Estimates, from a fitted model

Columns: ML-estimated band gap [eV]; ML-estimated formation enthalpy [eV/atom]; ML-estimated atomic volume [Å³]; ML-estimated fusion temperature [K]; ML-estimated bulk modulus [GPa]
Ni0.97Al0.03O | 3.84 -1.31 9.1 2100 190
BaZr1.12Y0.001O2.879 | 4.30 -3.61 14.8 2900 150
Er2SnS5 (Pbam) | 1.51 -1.64 20 1600 80
Cs2In2SnSe6 | 2.05 -0.92 34 1000 16
Ba2SnTe4 | 0.96 -1.24 39 1300 22
Rb3Mg3Cd12P11 | 1.26 -0.43 24 1200 45
Cu2GeP2 | 0.95 -0.14 16.2 1100 100
N8P3Sc3 | 3.69 -1.32 10.4 1900 190
CoHg3(SCl2)2 | 2.39 -0.69 25 730 26
EuHgGeS4 | 2.35 -1.04 24 1200 41
ZnSiAs1.88Ge0.12 | 1.73 -0.24 21 1300 75
Sn0.8Zr0.2O | 1.67 -1.96 17.6 1300 46
LiGaHgSe3 | 1.97 -0.74 25 1000 41
KNdSiS4 | 3.51 -1.67 25 1300 28
tetragonal Dy0.56VBi0.44O4 (I41/amd) | 2.73 -2.63 13.9 1700 120
Zr2Si2TeO9 | 4.70 -3.01 13.2 1800 140
MgTaNO2 | 2.95 -2.45 10.9 2100 190
BaEu2Se4 | 1.33 -2.09 28 1600 54
Li0.75Na0.25TaO3 | 4.28 -2.90 11.0 1800 140
CdWN2 | 1.04 -0.31 11.6 1800 220
Ba2Co0.02Cd0.98WO6 | 3.16 -2.63 14.4 2000 130
CrBiMoO5 | 1.14 -1.91 12.4 1600 120
Cl0.95I0.05F3 | 3.83 -0.75 15.7 210 10
Tl4Cu3Dy9S17 | 1.77 -1.72 23 1500 61
Sn3BiP3S12 | 1.81 -0.40 24 860 23
NdAlS3 | 2.70 -1.88 20 1500 90
In0.87Ba0.13TaO4 | 4.25 -2.71 12.3 1900 180
Ca3Ga2As4 | 1.19 -0.94 24 1500 53
MoOs0.005Se1.995 | 1.42 -0.80 20 1500 45
BaGa2Te4 | 1.41 -0.92 35 1200 24
CsMgBr3 | 6.54 -2.00 33 810 15
K2Cr2.9Ni0.1As3 | 0.56 -0.40 22 1300 36